Surrogate-model predictions:

1. Mn4N3 [No. 44], (011)-oriented surface: ML-RPBE adsorption energy of N by RPBE 0.01 eV
2. In8Al7BiAs16 [No. 121]: ML-DFT-HSE06 estimated band gap 0.26 eV
3. KTaCu4SnTe6 [P-43m], (111) surface, from the bulk band edges: ML-DFT-r2SCAN ionization energy 4.54 eV
4. (W,Be)Ox-inserted amorphous SiO2/HfO2 (inserted cations: 75% W, 25% Be): ML-DFT-r2SCAN (remark: a learned potential made the glass; this method failed a lab check; the HfO2 is largely crystalline) threshold shift -0.082 V
5. Sr6(O2)7 [No. 2]: ML-DFT-r2SCAN energy of formation -1.80 eV/atom
6. film of Ir (111) on HfSiO4 (100) (zircon structure): ML-r²SCAN+rVV10 with HSE06 band edges electron barrier 3.27 eV
7. CeNiO [No. 164]: ML-r²SCAN+rVV10 estimated band gap 0.00 eV
8. CsCa(SnO3)F [No. 187]: ML-DFT-r2SCAN hole mass 3.06 m_e
9. Ba2Ti2Bi [No. 123]: ML-DFT-r2SCAN estimated band gap 0.00 eV
10. Zr5Zn4In [P4/mmm]: ML-DFT-r2SCAN plasma frequency 2.74 eV
11. BaCo3O(PO4)3 [No. 11]: ML-r²SCAN+U estimated band gap 1.27 eV
12. Lu25B3Pb6C22 [No. 143]: ML-DFT-r2SCAN energy of formation -0.64 eV/atom